Estimated by a model fitted to DFT

1. polar orthorhombic HfO2 [Pca21], H_i interstitial beside niobium substituting for hafnium: estimated HSE06 reaction energy gain for Nb_Hf(+1) + H_i(-1) → Nb_Hf–H_i(0) 0.69 eV
2. SiO2, F_i with charge +1, α-quartz: surrogate r2SCAN hopping barrier for long-range diffusion 1.13 eV
3. α-Al2O3, Se on O's site next to a vacancy of Al: ML-estimated HSE06 complex binding energy with E_F at mid-gap 1.17 eV
4. wurtzite ZnO, N_int in the -1 charge state: ML-predicted r2SCAN energy barrier for diffusion (excluding formation) 1.56 eV
5. SiC [P63mc], N hopping via vacancies, 4H, on Si's site, paired with a vacancy of Si, charge +2: ML-predicted HSE06 diffusion barrier 6.79 eV
6. C [Fd-3m], Ni_i defect with S occupying one C site as its nearest neighbour: ML-estimated HSE06 binding energy (positive if they attract) (S_C(+1) + Ni_i(0) → S_C–Ni_i(+1)) 1.45 eV
7. orthorhombic Si2N2O, nearest-neighbour configuration of Ba occupying one Si site and interstitial Cl: estimated HSE06 (remark: shallow levels aren't counted) E_C − ε(-1/-2) 2.61 eV
8. rhombohedral LaAlO3 [R-3c], W on Al's site next to a vacancy of La: ML-predicted HSE06 reaction energy gain for W_Al(0) + v_La(-3) → W_Al–v_La(-3) 0.25 eV
9. wurtzite GaN, interstitial H as a nearest neighbour of a single Hf atom replacing Ga: ML-predicted HSE06 (remark: shallow levels aren't counted) ε(+2/0) − E_V 2.1 eV
10. GaSb [F-43m], diffusing Ta interstitials in charge state +1, zinc-blende: ML-r2SCAN migration energy 1.34 eV
11. zinc-blende GaAs [F-43m], 1NN complex of a single As vacancy with As at a site normally held by Ga: estimated HSE06 charge-conserving binding energy for As_Ga(+1) + v_As(+1) → As_Ga–v_As(+2) 0.97 eV
12. sphalerite ZnTe, nearest-neighbor pair of Ti substituting for Zn and substitutional Ti on the Zn sublattice: estimated HSE06 (remark: shallow levels aren't counted) transition level above valence band (+2/+1) 0.59 eV
13. zinc-blende ZnS [F-43m], As on S's site next to interstitial K: surrogate HSE06 stabilization energy of the pair in As_S(-1) + K_i(+1) → As_S–K_i(0) 0.7 eV
14. 2H-WSe2 [P63/mmc], nearest-neighbour configuration of Zr substituting for W and the Cd_W substitutional defect: ML-predicted HSE06 (remark: shallow levels aren't counted) (0/-1) level measured from the valence band maximum 0.18 eV
15. cuprite Cu2O, diffusing Ge interstitials [+2]: estimated r2SCAN migration barrier 0.69 eV
16. cubic CdTe, interstitial Mn next to interstitial O: ML-predicted HSE06 (remark: shallow levels aren't counted) transition level for +2/+1 relative to the VBM 0.36 eV
17. beta-Si3N4 [P63/m], Li interstitial adjacent to Be occupying one Si site: estimated HSE06 binding energy (positive if they attract) (Fermi level at mid-gap) 2.14 eV
18. h-BN, 1NN complex of the Cl-on-N substitution with an interstitial Ni atom: surrogate HSE06 (remark: shallow levels aren't counted) (+1/0) level measured from the valence band maximum 3.66 eV
19. fluorite-type calcium fluoride [Fm-3m, No. 225], vanadium hopping between interstitial positions, +1 charge state: ML-estimated r²SCAN migration barrier 1.57 eV
20. silicon, Pt replacing a Si atom paired with a Si_i interstitial: ML-estimated HSE06 (remark: shallow levels aren't counted) ε(+1/0) above the valence band maximum 0.42 eV
21. bixbyite yttrium(III) oxide, interstitial vanadium diffusion, charge state +5: ML-HSE06 migration barrier 1.88 eV
22. zinc-blende AlAs, nearest-neighbor pair of substitutional Si on the Al sublattice and a F atom occupying an As site: ML-predicted HSE06 (remark: shallow levels aren't counted) transition level above valence band (+3/+2) 0.39 eV
23. InGaZnO4 [P2/m], Si occupying one Zn site and interstitial N on neighbouring sites, an ordered alloy: ML-predicted HSE06 binding energy (attraction positive) for Si_Zn(+2) + N_i(+1) → Si_Zn–N_i(+3) -0.61 eV
24. 2H-AlN, one Ta atom in place of a host Al atom paired with one Ni atom in an interstitial position at nearest-neighbour distance: surrogate HSE06 (remark: shallow levels aren't counted) thermodynamic charge transition level (-1/-2) from the valence band 5.43 eV